{"compound": "monoclinic Ca3Mg20CdSe6S18", "space_group": "C2/m", "system": "Ca-on-Mg antisite defect", "method": "ML-HSE06", "remark": "further charges may be stable", "charge-state transition level (0/+) referenced to the VBM [eV]": 0.01}